Approximate values from a learned model (not simulated directly)

[ML-HSE06] Ba₄InBi in C2/c: estimated energy gap = 0.00 eV
[ML-HSE06] Cs₅SeI₆Cl₃ in P2₁3: estimated energy gap = 2.90 eV
[ML-HSE06+D3] Tl(OH)2F in Pmn21: estimated energy gap = 2.46 eV
[ML-HSE06] EuSb₂O₆ in P4/mmm: estimated energy gap = 0.00 eV